compound, space group, system, method, result
cubic HoGa2Sn, Fm-3m, (1 1 0) slab, ML-RPBE, E_ads of CH3 (RPBE) 0.86 eV
hexagonal Sc2ZrS3, P6_3/mmc, (10-10) slab, ML-RPBE, DFT-RPBE adsorption energy E_ads of H -0.86 eV